formula  functional  remark  ΔEf [eV atom⁻¹]
amorphous Ge28Se56Te16  ML-r²SCAN+rVV10  a learned potential made the glass  -0.1
amorphous W82Ge14Al4 oxide  ML-r²SCAN+rVV10  a learned potential made the glass  -2.2
Ta56Sb44 glass (at.%)  ML-r²SCAN  a learned potential made the glass  0.1
amorphous Ni63Nb30Mo7  ML-r²SCAN  a learned potential made the glass  -0.1
amorphous Si46H46N8 at 2.156 g/cm³  ML-r²SCAN+rVV10  a learned potential made the glass  0.0
(ZrO2)0.364(HfO2)0.299(TiO2)0.267(Al2O3)0.07 glass  ML-r²SCAN+rVV10  a learned potential made the glass  -3.5
amorphous As24Ag12S64  ML-r²SCAN+rVV10  a learned potential made the glass  0.0
Ge57Sb15S28 glass (at.%)  ML-r²SCAN+rVV10  a learned potential made the glass  0.0
Lu34S66 glass (at.%)  ML-r²SCAN+rVV10  a learned potential made the glass  -1.9
amorphous W48Fe49Al3  ML-r²SCAN  a learned potential made the glass  0.3
Ge63B6P31 glass (at.%)  ML-r²SCAN  a learned potential made the glass  0.1
amorphous Si59Y41 oxide  ML-r²SCAN+rVV10  a learned potential made the glass  -3.3
(ZnO)0.725(In2O3)0.17(SiO2)0.105 glass  ML-r²SCAN+rVV10  a learned potential made the glass  -1.8
amorphous Hf90Al10 oxynitride with 41% N  ML-r²SCAN+rVV10  a learned potential made the glass  -2.8
(Ta2O5)0.667(HfO2)0.2(TiO2)0.133 glass  ML-r²SCAN+rVV10  a learned potential made the glass  -3.1
La0.77Hf0.1Al0.08Si0.05O1.11N0.31 glass  ML-r²SCAN+rVV10  a learned potential made the glass  -3.1